Wherever a method is named below, the value is a machine-learned estimate of what it would give, not a calculation or measurement. Some random noise has been added.

Turning to the P_O-F_O complex in C-type Sc2O3, the ML-estimated HSE06 binding energy of the complex (energy cost of separating the pair) for neutral defects amounts to 2.97 eV.
Within ML-estimated r2SCAN, the dopant segregation energy (positive if the dopant prefers the semiconductor interior to every interface site) for zinc on a host lattice site at an interface site in the tantalum trialuminide/germanium (110) stack (remark: an idealized interface) comes to -0.3 eV.
For the vacancy-dopant cluster Al2V in Si after capturing the Mo_i defect (remark: all defects neutral), the stepwise interstitial binding energy expected from ML-estimated HSE06 is 2.7 eV.
Applied to the complex formed by a Cl substitutional and a P substitutional in diamond-cubic Ge, ML-estimated HSE06 gives the complex binding energy (neutral defects, positive = bound) as 1.09 eV.
ML-estimated r²SCAN+rVV10 predicts the work of separation (relaxed, with the impurity staying on whichever surface gives the lower energy) for nickel (111) bonded to tetragonal zirconia-structured zirconia (101) with a sheet density of 6.6e14 nitrogen atoms per cm² in between (remark: this method failed a lab check: a work of adhesion's change between two substrates) to be about 1.1 J/m².
The value we adopt for the ML-estimated HSE06 association energy (neutral pair from neutral constituents, > 0 is attractive) of a complex of an Ag interstitial defect and a vacancy on the Ga sublattice (Ag(i)–V(Ga)) in CuAu-I ordered In0.5Ga0.5As (an ordered alloy) is 2.9 eV.
For the Be_Ge–Pdᵢ complex in diamond-cubic Ge (Fd-3m), the Eb (energy cost of separating the pair) for neutral pair from neutral constituents at the ML-estimated HSE06 level of theory is 1.8 eV.
The ML-estimated r2SCAN value of the segregation energy per atom (most stable interface position minus a position inside the semiconductor) for hydrogen at an interstitial site at the interface that silicon (110) forms with vanadium disilicide (remark: an idealized interface) is -1.25 eV.
Note on the (In(Ce) + V(Ce)) complex in ceria (CeO2): binding energy (positive if they attract) (between neutral defects) with ML-estimated HSE06 is -0.50 eV.
Modelling substitutional nitrogen on the Si site sitting between the thallium (hcp) film and the SiGe (110) surface (remark: an idealized interface) with ML-estimated r2SCAN, one finds that the segregation energy (negative when the best interface site is more stable than a site inside the semiconductor) is -1.4 eV.
For the relaxed film-substrate work of separation of nickel monoaluminide (110)/WSi-terminated pentatungsten trisilicide (110) with chromium at a dose of 4.5e14 cm^-2 between film and substrate (remark: this method has passed no lab check, and failed one on pairs that react), ML-estimated r²SCAN+rVV10 yields 3.5 J/m².
Result for Sb substituting for O neighboring Ru in an interstitial position in α-quartz germanium(IV) oxide (P3_121), ML-estimated HSE06 level, binding energy (positive if they attract) (between neutral defects): about 3.7 eV.
For the cerium (111)/PtCoO2 (11-20) interface after the addition of a sheet density of 6.9e14 titanium atoms per cm² (remark: not checked against measurements), ML-estimated r2SCAN gives the relaxed adhesion energy (work per area to split the interface, minimized over which surface keeps the impurity) as about 2.7 J/m².
For Gd3Si5 on germanium (100) with interstitial fluorine at the interface (remark: an idealized interface), we find the ML-estimated r2SCAN dopant segregation energy to be about -3.11 eV.
